Properties predicted by machine learning for possibly hypothetical materials (not first-principles results):

amorphous Si66La21Al13 oxide by ML-r2SCAN+rVV10 (remark: a learned potential made the glass) → E$_{form}$ -3.2 eV atom⁻¹
amorphous Y14.5Mg13.2Ge9.8Na5.1O57.3 by ML-r2SCAN+rVV10 (remark: a learned potential made the glass) → E$_{form}$ -2.9 eV atom⁻¹
amorphous In73Sn25Ca2 oxide by ML-r2SCAN+rVV10 (remark: a learned potential made the glass) → E$_{form}$ -1.8 eV atom⁻¹
amorphous Sb14Ge4Se82 by ML-r2SCAN+rVV10 (remark: a learned potential made the glass) → E$_{form}$ 0.0 eV atom⁻¹
amorphous zinc germanium oxide (Zn$_{0.51}$Ge$_{0.49}$O$_{1.49}$) by ML-r2SCAN+rVV10 (remark: a learned potential made the glass) → E$_{form}$ -1.7 eV atom⁻¹
amorphous Si$_{30.5}$Al$_{12.5}$O$_{11.4}$N$_{45.6}$ by ML-r2SCAN+rVV10 (remark: a learned potential made the glass) → E$_{form}$ -1.5 eV atom⁻¹
amorphous Se-Si-Sb-Nb (29 at.% Si, 23 at.% Sb and 18 at.% Nb, balance Se) by ML-r2SCAN+rVV10 (remark: a learned potential made the glass) → E$_{form}$ -0.2 eV atom⁻¹
amorphous Se-Sb-Sn (21 at.% Sb and 13 at.% Sn, balance Se) by ML-r2SCAN+rVV10 (remark: a learned potential made the glass) → E$_{form}$ -0.2 eV atom⁻¹
amorphous Ge$_{30.1}$Mg$_{3.3}$Hf$_{2.9}$O$_{52.9}$N$_{10.8}$ by ML-r2SCAN+rVV10 (remark: a learned potential made the glass) → E$_{form}$ -1.7 eV atom⁻¹
amorphous B-Te-Ti-O (cation ratio B:Te:Ti = 85:9:6) by ML-r2SCAN+rVV10 (remark: a learned potential made the glass) → E$_{form}$ -2.4 eV atom⁻¹
amorphous Si-Zn-O (cation ratio Si:Zn = 96:4) by ML-r2SCAN+rVV10 (remark: a learned potential made the glass) → E$_{form}$ -2.9 eV atom⁻¹
amorphous Al$_{39.6}$Ta$_{2.1}$O$_{45.5}$N$_{12.8}$ by ML-r2SCAN+rVV10 (remark: a learned potential made the glass) → E$_{form}$ -2.8 eV atom⁻¹
amorphous Co-B-C (31 at.% B and 13 at.% C, balance Co) by ML-DFT-r2SCAN (remark: a learned potential made the glass) → E$_{form}$ 0.1 eV atom⁻¹
amorphous zinc tungsten silicon oxide (Zn$_{0.65}$W$_{0.19}$Si$_{0.16}$O$_{1.54}$) by ML-r2SCAN+rVV10 (remark: a learned potential made the glass) → E$_{form}$ -2.0 eV atom⁻¹
amorphous hafnium lutetium oxide (Hf$_{0.72}$Lu$_{0.28}$O$_{1.86}$) by ML-r2SCAN+rVV10 (remark: a learned potential made the glass) → E$_{form}$ -3.8 eV atom⁻¹
amorphous Fe-B-Si (40 at.% B and 4 at.% Si, balance Fe) by ML-DFT-r2SCAN (remark: a learned potential made the glass) → E$_{form}$ 0.0 eV atom⁻¹